Estimates, from a fitted model

# ML-estimated formation enthalpy [eV/atom]; ML-estimated volume per atom [Å³]; ML-estimated incompressibility [gigapascals]; ML-estimated melting point T_m [K]; ML-estimated Debye temperature Θ_D [K]
BeCs2F4 [R-3]: -3.31 19.93 22.3 807 188
ZrSb1.2635P0.0665: -0.83 23.3 92 1758 287
GeCl2: -0.91 26.0 19.2 415 184
LaV₂O₆: -2.91 13.10 97 1662 393
ZnCd₂Cl₆: -1.37 25.1 22.4 728 181
Cs₂MgTeO₄: -1.96 21.2 30.4 1172 208
SmBr₄: -1.84 33.0 18.2 728 137
CaMn2Cl12 [P-1]: -1.25 26.2 13.4 439 181
GeH₂: 0.15 14.25 10.3 289 241
MnPb: 0.04 21.3 45.5 1042 183
Na₃YbSi₂O₇: -2.99 12.92 86 1689 482
NbGa₁.₇Cu₀.₃: -0.35 15.64 151 1507 397
MgH2SeO5: -1.51 10.55 47.9 836 440
NdCo0.3Fe0.7O2.985: -2.77 11.72 167 1902 447
Li₁₅Sn₄: -0.42 17.78 26.6 1056 334
SmMn₄Al₈: -0.33 15.53 102 1516 485
AgClO2F2: -0.53 15.34 20.2 351 158
Ti₆Se: -0.37 17.05 114 1692 355
Ge₃I₅: -0.26 35.1 17.8 554 136
NaTlTe₂: -0.52 32.1 20.3 796 126
Sc₂C₂: -0.71 12.55 158 2461 726
CaCd₆S₈: -0.93 24.0 59 1435 228
Dy₂.₄Tm₀.₆Al₁.₂₉: -0.35 26.2 57 1306 217
KLu₆Sc₃O₁₄: -3.78 13.37 150 2397 433
Ir3Mn [P63/mmc]: -0.19 13.84 276 2288 381
Li2MgGeS4: -1.22 20.7 43.9 1183 355
Cs₂LiDyBr₆: -2.16 34.0 17.2 1000 147
CsCuS: -0.90 31.9 17.0 1042 150
KCl₀.₈₈Br₀.₁₂: -2.24 31.8 17.9 990 220
Sr₃Sc₂O₆: -3.48 14.89 112 2115 437
orthorhombic B₄NiSm [Pbam, No. 55]: -0.60 10.16 186 2078 665
Li₄CdH₆: -0.26 9.78 27.5 696 503